At the ML-DFT (r2SCAN) level, Li3Mg6BeGa3S13 [I-42m, no. 121] shows a mean electron effective mass of 0.36 electron masses. According to ML-DFT (r2SCAN), Nd2O2(GeN2) [P-3m1] (at 300 K) has an isotopically pure lattice thermal conductivity of 7.3 W/(m K). According to ML-r2SCAN+rVV10, Ga(010) bonded to SrO(110) (rock salt structure) (remark: this method failed a lab check) has a work of separation of 1.45 J/m². According to ML-r2SCAN+rVV10, melt-quenched amorphous Sr–Zr–O (23 at.% Sr, 18 at.% Zr and 59 at.% O) (remark: a learned potential made the glass) has a formation energy of -3.42 eV/atom. At the ML-r2SCAN+rVV10 with HSE06 band edges level, spinel ZnAl2S4(100) contacted by tetragonal YSi2(001) (remark: this method failed a lab check) shows an electron barrier of 1.09 eV. According to ML-r2SCAN+U, Ba3VFe3Si6BO21 [P-1, no. 2] has a formation energy of -2.89 eV per atom. According to ML-r2SCAN with HSE06 band edges, a nitrogen self-interstitial (N_i) in Sr3N2H4 [R-3m, no. 166] (remark: further charges may be stable) has a transition level above valence band (+1/0) of 1.33 eV. At the ML-r2SCAN with HSE06 band edges level, a chlorine substitutional on oxygen (ClO) in SrSn(BO3)2 [R-3, no. 148] (remark: further charges may be stable) shows a transition level above valence band (0/-1) of 4.73 eV. At the ML-hybrid DFT (HSE06) level, CVN3 [I212121, no. 24] shows a static dielectric constant of 20.7. According to ML-r2SCAN+rVV10, melt-quenched amorphous Hf–Ta–Ti–O (17.9 at.% Hf, 11.9 at.% Ta, 1.6 at.% Ti and 68.7 at.% O) (remark: a learned potential made the glass) has a formation energy of -3.43 eV/atom. According to ML-DFT (r2SCAN), H21C23N11 [P3m1] has a static dielectric constant of 3.62. According to ML-r2SCAN+rVV10 with HSE06 band edges, monolayer MoSe2 on Ta2Se (remark: this method failed a lab check) has an electron barrier of 0.29 eV. At the ML-r2SCAN+rVV10 level, K6Tl2SeS3Cl24 [P-1, no. 2] shows a predicted band gap of 2.28 eV. At the ML-DFT (r2SCAN) level, P in Cu at 750 K shows a free energy of segregation to grain boundaries of -0.84 eV. At the ML-DFT (r2SCAN) level, the (10-11) face of ErTaP2 [P63/mmc, no. 194] shows a surface energy of 1.71 J/m². At the ML-DFT (r2SCAN) level, the (110) surface of NbInO4 [P2/c] (from the bulk band edges) shows an ionization potential of 7.60 eV. At the ML-r2SCAN+rVV10 level, the (120) face of ZnGeN2 [Pna21, no. 33] shows an ionization potential of 5.52 eV. According to an ML model of the study of adsorption in HSE06+D4 (starting from r2SCAN's structures), the (001) face of Tm2CoGe2 [C2/m, no. 12] has an adsorption energy of O by HSE06+D4 of -1.93 eV. According to ML-DFT (r2SCAN), Nb3In on HfO2 (remark: a learned potential made the glass; this method failed a lab check) has an effective work function of 3.86 eV. According to ML-DFT (r2SCAN), the (011) face of GaGe3N5 [P21, no. 4] (from the bulk band edges) has an ionization potential of 6.46 eV. According to ML-r2SCAN+rVV10, melt-quenched amorphous SbTeSe (atomic ratio Sb:Te:Se = 7:81:12) (remark: a learned potential made the glass) has a density of 5.68 g/cm³. According to ML-DFT (r2SCAN), Be2AlO2(BO3) [P1, no. 1] has a static dielectric constant of 6.44. According to ML-HSE06 with spin–orbit coupling, In0.125Al0.875N/Al0.875Ga0.125N on AlN(0001) (remark: this method failed a lab check) has a hole barrier from the first layer into the second of 0.31 eV. According to ML-r2SCAN with HSE06's shift, amorphous Si59B41 oxynitride with 44% N (remark: a learned potential made the glass; this method failed a lab check) has a predicted Tauc gap of 5.15 eV.